ML-HSE06 + SOC predicts that Al0.25Ga0.75P/AlAs0.5P0.5, coherently strained to (001)-oriented GaAs (remark: this method failed a lab check) has a valence band offset (Al0.25Ga0.75P relative to AlAs0.5P0.5) of 0.3 eV.

ML-HSE06 + SOC gives In0.125Al0.1875Ga0.6875As0.5Sb0.5/Al0.625Ga0.375As0.125Sb0.875 on AlP0.125Sb0.875(001) (remark: this method failed a lab check) a valence band offset (In0.125Al0.1875Ga0.6875As0.5Sb0.5 relative to Al0.625Ga0.375As0.125Sb0.875) of 0.1 eV.

ML-HSE06 + SOC gives In0.1875Al0.125Ga0.6875As/Ge on AlP0.875Sb0.125(001) (remark: this method failed a lab check) a valence band offset (In0.1875Al0.125Ga0.6875As relative to Ge) of -0.6 eV.

ML-HSE06 + SOC gives In0.5Ga0.5P/AlAs0.9375P0.0625, coherently strained to (001)-oriented InP (remark: this method failed a lab check) a valence band offset (In0.5Ga0.5P relative to AlAs0.9375P0.0625) of 0.1 eV.

ML-HSE06 + SOC gives CdS0.75Te0.25/AlP on GaSb(001) (remark: this method failed a lab check) a valence band offset (CdS0.75Te0.25 relative to AlP) of -0.3 eV.

ML-HSE06 + SOC predicts that Al0.1875Ga0.8125As0.75P0.25/In0.875Al0.125As, coherently strained to (110)-oriented Zn0.0625Cd0.9375Se (remark: this method failed a lab check) has a valence band offset (Al0.1875Ga0.8125As0.75P0.25 relative to In0.875Al0.125As) of 0.2 eV.

ML-HSE06 + SOC predicts that In0.875Ga0.125As/GaAs, coherently strained to (001)-oriented InP (remark: this method failed a lab check) has a valence band offset (In0.875Ga0.125As relative to GaAs) of 0.0 eV.

ML-HSE06 + SOC predicts that AlAs0.25Sb0.75/Si0.78125Ge0.21875, coherently strained to (001)-oriented Si0.4375Ge0.5625 (remark: this method failed a lab check) has a valence band offset (AlAs0.25Sb0.75 relative to Si0.78125Ge0.21875) of 0.5 eV.

ML-HSE06 + SOC predicts that InP0.8125Sb0.1875/In0.0625Al0.625Ga0.3125As, coherently strained to (001)-oriented InP (remark: this method failed a lab check) has a valence band offset (InP0.8125Sb0.1875 relative to In0.0625Al0.625Ga0.3125As) of 0.2 eV.

ML-HSE06 + SOC predicts that Ge/Zn0.8125Mg0.1875Se, coherently strained to (001)-oriented Ge0.9375Sn0.0625 (remark: this method failed a lab check) has a valence band offset (Ge relative to Zn0.8125Mg0.1875Se) of 1.6 eV.

ML-HSE06 + SOC gives MgS0.375Se0.625/In0.5Al0.5As, coherently strained to (001)-oriented InP (remark: this method failed a lab check) a valence band offset (MgS0.375Se0.625 relative to In0.5Al0.5As) of -1.7 eV.

ML-HSE06 + SOC predicts that GaP/Al0.375Ga0.625P, coherently strained to (001)-oriented GaAs (remark: this method failed a lab check) has a valence band offset (GaP relative to Al0.375Ga0.625P) of 0.2 eV.

ML-HSE06 + SOC gives In0.125Ga0.875As0.125Sb0.875/In0.75Al0.25As, coherently strained to (001)-oriented GaSb (remark: this method failed a lab check) a valence band offset (In0.125Ga0.875As0.125Sb0.875 relative to In0.75Al0.25As) of 0.6 eV.

ML-HSE06 + SOC gives CdSe0.25Te0.75/Hg0.1875Cd0.8125Te, coherently strained to (110)-oriented CdTe (remark: this method failed a lab check) a valence band offset (CdSe0.25Te0.75 relative to Hg0.1875Cd0.8125Te) of -0.2 eV.

ML-HSE06 + SOC gives In0.625Al0.375As/Hg0.5625Zn0.4375S0.1875Se0.625Te0.1875, coherently strained to (110)-oriented InP (remark: this method failed a lab check) a valence band offset (In0.625Al0.375As relative to Hg0.5625Zn0.4375S0.1875Se0.625Te0.1875) of 0.1 eV.

ML-HSE06 + SOC predicts that In0.0625Ga0.9375As0.75P0.25/In0.75Ga0.25As0.4375P0.5625 on InP(001) (remark: this method failed a lab check) has a valence band offset (In0.0625Ga0.9375As0.75P0.25 relative to In0.75Ga0.25As0.4375P0.5625) of 0.3 eV.